Estimates, from a fitted model

# ML-estimated band gap [electron volts]; ML-estimated bulk modulus [GPa]; ML-estimated thermal conductivity [W/(m K)]; ML-estimated Young modulus [GPa]; ML-estimated average atomic volume [Å³/atom]
Li3Ti3Bi3Te4Se6: 0.37 38 0.59 49 24.7
Pb$_{0.94}$Sr$_{0.06}$Se: 0.31 51 1.35 67 28.9
SbNi3S4: 0.62 72 6.7 90 16.41
Ag0.1Li1.9MnGe2Se6: 1.90 33 1.23 38 24.4
Sn$_{0.88}$Ge$_{0.12}$Se: 0.85 34 0.82 42 26.6
Co0.04Ni0.96Se1.88: 0.37 80 3.81 100 17.73
Mg$_3$O$_{11}$RbV$_3$: 3.02 74 2.34 110 13.06
Cl$_6$GdRb$_3$: 5.71 17 0.96 21 34.2
CoCr$_{1.97}$Fe$_{0.03}$O$_4$: 2.74 210 8.6 200 10.32
Br$_6$PdRb$_4$: 1.85 14 0.57 17 35.8
AlLi$_5$S$_4$: 4.50 43 4.19 63 16.85
ZnHg3(TeCl2)2: 2.58 25 0.388 28 28.6
Cs$_{0.01}$Rb$_{0.99}$Cl: 8.38 17 2.56 19 35.9
Ba$_{0.15}$Pb$_{0.85}$O [P4/nmm, tetragonal]: 2.33 27 1.66 42 20.4
As$_3$SmZn$_3$: 0.42 65 2.34 100 21.3
Ba$_{0.8}$Sr$_{1.2}$SiTe$_2$S$_2$ [P2$_1$/m, monoclinic]: 2.42 34 0.79 42 29.8